Zr2Co3As3 [C2/m]; ML-r²SCAN; elastic shear modulus 75 GPa
Ti2Cr9CuAs12 [P-1]; ML-r²SCAN; elastic shear modulus 63 GPa
Zr16FeSi7 [I422]; ML-r²SCAN; elastic shear modulus 73 GPa
Cr2RhN [P-6m2]; ML-r²SCAN; elastic shear modulus 127 GPa